Surrogate-model predictions

When NbB<sub>2</sub>(0001) covered by CaAg(010) is calculated with surrogate r2SCAN+rVV10, the work of separation is 2.37 J/m². When BeTe(111)B covered by WS<sub>2</sub>(0001) is calculated with surrogate r2SCAN+rVV10, the work of separation is 0.2 J/m². When ThNi<sub>2</sub>(10-11) covered by TaO<sub>2</sub>(100) is calculated with surrogate r2SCAN+rVV10, the work of separation is 1.65 J/m². We ran surrogate r2SCAN+rVV10 on Y<sub>2</sub>C(10-14) covered by α-W(110) and found that its work of separation is 2.93 J/m². When GaSb(111)B covered by Au(111) is calculated with surrogate r2SCAN+rVV10 (remark: this method failed a lab check: work of separation), the work of separation is 1.35 J/m². We ran surrogate r2SCAN+rVV10 on Pm-3m SmRh(100) on P-3m1 Nd2O3(0001) (remark: this method failed a lab check: work of separation) and found that its work of separation is 1.69 J/m². When hexagonal ZnS(10-10) [4H polytype] covered by Sb<sub>2</sub>Te<sub>2</sub>Se(0001) is calculated with surrogate r2SCAN+rVV10, the work of separation is 0.26 J/m². We ran surrogate r2SCAN+rVV10 on P(010) covered by In<sub>2</sub>Si<sub>2</sub>O<sub>7</sub>(010) and found that its work of separation is 0.62 J/m². When ZrTe(10-11) covered by V(110) is calculated with surrogate r2SCAN+rVV10, the work of separation is 3.22 J/m². When P-62m TaN(10-10) on Fm-3m Ir2P(110) is calculated with surrogate r2SCAN+rVV10, the work of separation is 4.11 J/m². We ran surrogate r2SCAN+rVV10 on Ca<sub>4</sub>Sb<sub>2</sub>O(001) covered by TaN(10-11) (P-62m) (remark: this method failed a lab check: work of separation) and found that its work of separation is 1.4 J/m². When Au(111) covered by Ti<sub>3</sub>B<sub>4</sub>(001) is calculated with surrogate r2SCAN+rVV10, the work of separation is 3.2 J/m².